Approximate values from a learned model for real and hypothetical materials (not first-principles results)

When the neutral nitrogen vacancy in La6Sc4Ta5N15O5 (P-1, triclinic) (N-rich) is calculated with ML-DFT (r2SCAN), the formation enthalpy is 2.74 eV.

We ran ML-r2SCAN+rVV10 on the neutral sodium vacancy in NaIn2AsSe2 (I-4m2, tetragonal) (Na-rich) and found that its formation enthalpy is 2.65 eV.

When the neutral selenium vacancy in Be3CoSe4 (I-42m, tetragonal) (Se-rich) is calculated with ML-hybrid DFT (HSE06), the formation enthalpy is 4.30 eV.

We ran ML-r2SCAN+rVV10 on a neutral Cs vacancy in CsNbWO5F2 (P1) (Cs-rich) and found that its formation enthalpy is 5.96 eV.

We ran ML-DFT (r2SCAN) on the neutral aluminum vacancy in GaAl4N5 (Cmc2_1, orthorhombic) (Al-rich) and found that its formation enthalpy is 9.50 eV.

When the neutral sulfur vacancy in MgZn3S4 (R3m, rhombohedral) (S-rich) is calculated with ML-r2SCAN+rVV10, the formation enthalpy is 4.06 eV.

We ran ML-DFT (r2SCAN) on the neutral platinum vacancy in Co7Ag3PtAu10 (P3m1, trigonal) (Pt-rich) and found that its formation enthalpy is 0.92 eV.

When the neutral praseodymium vacancy in TlPr3O6 (Cmc2_1, orthorhombic) (Pr-rich) is calculated with ML-DFT (r2SCAN), the formation enthalpy is 12.13 eV.

When a neutral Ti vacancy in Ba4TiO6 (R-3c) (Ti-rich) is calculated with ML-DFT (r2SCAN), the formation enthalpy is 13.62 eV.

We ran ML-r2SCAN+rVV10 on a neutral Sb vacancy in Na6GaSb3 (P21/m) (Sb-rich) and found that its formation enthalpy is 2.38 eV.

When the neutral indium vacancy in NdY18Zn19In3 (P-6, hexagonal) (In-rich) is calculated with ML-DFT (r2SCAN), the formation enthalpy is 2.31 eV.

When the neutral manganese vacancy in Mn4CoSi (P4/mcc, tetragonal) (Mn-rich) is calculated with ML-DFT (r2SCAN), the formation enthalpy is 1.53 eV.

We ran ML-DFT (r2SCAN) on the neutral selenium vacancy in Fe5Se4 (C2/m, monoclinic) (Se-rich) and found that its formation enthalpy is 2.68 eV.

We ran ML-DFT (r2SCAN) on the neutral vanadium vacancy in V4WSi3 (I4/mcm, tetragonal) (V-rich) and found that its formation enthalpy is 2.41 eV.

We ran ML-r2SCAN+rVV10 on the neutral zinc vacancy in MgZnO2 (R3m, rhombohedral) (Zn-rich) and found that its formation enthalpy is 6.63 eV.

We ran ML-DFT (r2SCAN) on a neutral O vacancy in Ga2Ir2Au3O13 (Fd-3m) (O-rich) and found that its formation enthalpy is 0.75 eV.

We ran ML-DFT (r2SCAN) on the neutral germanium vacancy in Al4Ge9SiO26 (C2/c, monoclinic) (Ge-rich) and found that its formation enthalpy is 10.27 eV.

When the neutral manganese vacancy in MnSc3S6 (R3, rhombohedral) (Mn-rich) is calculated with ML-DFT (r2SCAN), the formation enthalpy is 3.50 eV.

We ran ML-DFT (r2SCAN) on the neutral carbon vacancy in Sc2InAlC (P4/mmm, tetragonal) (C-rich) and found that its formation enthalpy is 1.34 eV.

When a neutral P vacancy in Mo5Si2P (I4/mcm) (P-rich) is calculated with ML-DFT (r2SCAN), the formation enthalpy is 2.63 eV.

When the neutral hafnium vacancy in HfW7 (P2_1/c, monoclinic) (Hf-rich) is calculated with ML-DFT (r2SCAN), the formation enthalpy is 4.36 eV.

We ran ML-r2SCAN+rVV10 on a neutral O vacancy in SeO2 (Pbca) (O-rich) and found that its formation enthalpy is 1.90 eV.

We ran ML-DFT (r2SCAN) on a neutral O vacancy in Cs2I4O11 (P21/c) (O-rich) and found that its formation enthalpy is 1.30 eV.

When the neutral boron vacancy in HfB8C7 (R3m, rhombohedral) (B-rich) is calculated with ML-DFT (r2SCAN), the formation enthalpy is 3.48 eV.

When a neutral La vacancy in LaCu3Ga2 (P6/mmm) (La-rich) is calculated with ML-DFT (r2SCAN), the formation enthalpy is 2.76 eV.

We ran ML-DFT (r2SCAN) on the neutral niobium vacancy in Nb2IrZn (Pmmm, orthorhombic) (Nb-rich) and found that its formation enthalpy is 2.17 eV.

When a neutral O vacancy in AgPdNbO4 (Pca21) (O-rich) is calculated with ML-DFT (r2SCAN), the formation enthalpy is 2.93 eV.

We ran ML-r2SCAN+rVV10 on the neutral selenium vacancy in MnV4Se8 (F-43m, cubic) (Se-rich) and found that its formation enthalpy is 2.65 eV.

When a neutral O vacancy in Ga4GeO8 (C2/m) (O-rich) is calculated with ML-DFT (r2SCAN), the formation enthalpy is 4.43 eV.

We ran ML-DFT (r2SCAN) on the neutral tungsten vacancy in WSb (P-6m2, hexagonal) (W-rich) and found that its formation enthalpy is 0.10 eV.

We ran ML-r2SCAN+rVV10 on a neutral Sb vacancy in Al4GeSb2Te (I-42m) (Sb-rich) and found that its formation enthalpy is 3.93 eV.

We ran ML-DFT (r2SCAN) on the neutral tungsten vacancy in Bi6WO12 (R-3, rhombohedral) (W-rich) and found that its formation enthalpy is 13.42 eV.